{"compound": "Ni4Sb3Te2", "space_group": "P-6m2", "method": "ML-HSE06", "estimated band gap [eV]": 0.00}